Estimates, from a fitted model

For each compound: ML-estimated elastic modulus [GPa]; ML-estimated Debye θ [kelvins]; ML-estimated highest zone-centre phonon frequency [cm⁻¹]; ML-estimated thermal conductivity κ [W/(cm K)]; ML-estimated shear modulus [GPa]
Ni0.49Cu0.51 is 172 395 274 1.4 63
NbSiV is 299 518 460 0.21 117
vanadium digermanide (P6/mmm, no. 191) is 250 489 289 0.10 106
V2PbC is 151 305 634 0.21 59
As3C7V4Zr6 is 291 539 639 0.10 116
SiTaON is 294 468 896 0.21 118
Al1.7Ga0.3O3 is 366 899 812 0.11 139
Hf0.7Ti6.3Nb3C7N3 is 471 785 710 0.24 194